Estimates for ideal, clean interfaces

{"compound": "Fe(110) [Im-3m]/IrO2(101) [P4_2/mnm] interface", "method": "surrogate r²SCAN+rVV10", "work of separation W_sep [J/m2]": 3.97}